Surrogate-model predictions

Q: What does ML-r2SCAN+rVV10 give for rhombohedral Ni3Se2(01-12)/tetragonal InGaP2(100) [zincblende (110)] (remark: this method failed a lab check: work of separation)?
A: The interface separation energy is 1.5 J/m^2.

Task: estimate the ML-r2SCAN+rVV10 result for hexagonal Ti(0001)/tetragonal Sn(101).
Answer: interface separation energy 2.9 J/m^2

Q: What does ML-r2SCAN+rVV10 give for tetragonal CoPt(100)/monoclinic SrNb2O6(010) (remark: this method failed a lab check: work of separation)?
A: The interface separation energy is 1.4 J/m^2.

Q: What does ML-r2SCAN+rVV10 give for tetragonal V3S(100)/monoclinic TiS3(10-1) (remark: this method failed a lab check: work of separation)?
A: The interface separation energy is 2.8 J/m^2.